Predictions of a model fitted to DFT (not simulated directly).

With ML-HSE06 + SOC, we obtain for the HgxCd1−xTe (x = 0.4375)/InSb interface (substrate: MgTe(001)) (remark: this method failed a lab check) a valence band discontinuity ΔEv (positive if higher in Hg0.4375Cd0.5625Te) of -0.41 eV.